Estimates, from a fitted model

Columns: ML-estimated volume per atom [Å³/atom]; ML-estimated formation enthalpy [eV/atom]
LiO3Pa is 13.00 -3.40
Na6U7W5O39 is 15.10 -2.74
K4Pb0.05Ba0.95U3O12 is 16.70 -3.03
ThCd2Cu9 is 14.74 -0.10
UCu3O6 is 12.32 -1.78
CeGa3U is 22.3 -0.59
NpPt2 is 18.71 -0.88
PuMnGe is 19.30 -0.57